Estimated by a model fitted to DFT

Formula & Symmetry & Case & Method & Result \\
\hline
SiGe & F-43m & interstitial chromium diffusion, ordered zinc-blende, charge -1 & ML-estimated r2SCAN & migration barrier 0.74 eV \\
AlAs & - & +1 state of Te on interstitial sites, zinc-blende & ML-r2SCAN & diffusion barrier 1.19 eV \\
BAs & F-43m & diffusing Pd interstitials in charge state +1, zinc-blende & surrogate r2SCAN & migration barrier 1.24 eV \\
GeO2 & - & Br_int [+3], α-quartz & ML-estimated r2SCAN & energy barrier for diffusion (excluding formation) 1.21 eV \\
LaAlO3 & R-3c & vanadium migration by the interstitial mechanism, rhombohedral, charge +2 & ML-DFT (r2SCAN) & migration barrier 2.12 eV \\
Si & Fd-3m & interstitial Zr atoms in charge state 0, diamond-cubic & surrogate HSE06 & migration barrier 2.25 eV \\
α-Al2O3 & - & Ru(i)(+4) & ML-r2SCAN & hopping barrier for long-range diffusion 4.81 eV \\
HfO2 & Pca21 & Si migration by the vacancy mechanism, polar orthorhombic, on O's site, paired with a vacancy of O, charge -2 & ML-estimated HSE06 & migration barrier 3.35 eV \\